Calculated results with some random noise added

{"formula": "monoclinic HfO2", "sg": "P21/c", "case": "Nb-on-Hf substitution directly beside the Sn-on-Hf substitution", "xc": "approximate HSE06", "binding energy of the -3 complex [eV]": -0.5}
{"formula": "silicon", "case": "N_Si-N_Si complex", "xc": "approximate HSE06", "binding energy, neutral complex from neutral partners [eV]": 3.08}